README: all listed values are machine-learned estimates of what the stated method would give and should not be cited as calculations or measurements. Some random noise has been added.

The ML-predicted HSE06 result for the interstitial detachment energy (cost of moving the added interstitial far from the cluster, all species neutral) of one Zn atom in an interstitial position held at the dopant-decorated vacancy Ga3V in silicon is 2.99 eV.
For a system consisting of the defect in silicon made by adding interstitial Pd to the dopant-decorated vacancy Bi2V, the ML-predicted HSE06 trap binding energy (last interstitial only, all species neutral, positive if trapped) is 2.08 eV.
The table lists the ML-predicted HSE06 binding energy (energy released when two neutral defects form a neutral pair) for the nearest-neighbour pair of an extra Cr atom between lattice sites and the Cl_Si substitutional defect in silicon as 2.02 eV.
If ML-predicted HSE06 is used for the nearest-neighbour configuration of substitutional La and W on the Ge sublattice in Ge (Fd-3m) (remark: all defects neutral), the resulting binding energy is 1.8 eV.
Method: ML-predicted HSE06; property: complex binding energy (sum of the two neutral formation energies minus that of the neutral pair); structure: one Zr atom in place of a host Ge atom and a vacant Si site side by side in SiGe, ordered as zinc blende (the real alloy is random); value: about 2.92 eV.
Within ML-predicted HSE06, the attachment energy (one extra neutral interstitial joining a neutral cluster, positive if bound) for an interstitial Mn atom bound to a monovacancy with two S substituted in its first shell in Si (Fd-3m) comes to about 2.18 eV.
The ML-predicted HSE06 result for the defect binding energy (pair and separate parts all uncharged, positive means bound) of a complex of substitutional La and S occupying one Ge site at nearest-neighbour separation in germanium is about 3.04 eV.
Question: For substitutional La on the Ge site and a single S interstitial side by side in SiGe, what is the defect binding energy (pair and separate parts all uncharged, positive means bound) in ML-predicted HSE06? Answer: 2.3 eV.
The defect binding energy (pair and separate parts all uncharged, positive means bound) obtained with ML-predicted HSE06 for the P_Si substitutional defect and one P atom in place of a host Si atom side by side in SiGe is 0.6 eV.
Density functional theory with ML-predicted HSE06 puts the association energy (energy released on pairing, with all species neutral) for Li on the Ge sublattice adjacent to the B interstitial in SiGe (F-43m) at 4.9 eV.
The predicted total complex binding energy (summed formation energies of the neutral constituents minus that of the neutral cluster) for the dopant-decorated vacancy ZnBeV in Ge (Fd-3m), using ML-predicted HSE06, is 1.8 eV.
Method: ML-predicted HSE06; property: defect-pair binding energy (all species neutral, positive for attraction); structure: a single Ni interstitial next to the N interstitial in Ge; value: 1.5 eV.
For the pairing energy (isolated neutral defects minus neutral pair, positive if bound) for a single Na atom replacing Si and a single Nb interstitial on neighbouring sites in silicon, the ML-predicted HSE06 value is 2.8 eV.
